# Approximate values from a learned model (not simulated directly)

Pd6ZnSb (#71) | ML-DFT-r2SCAN | estimated band gap 0.00 eV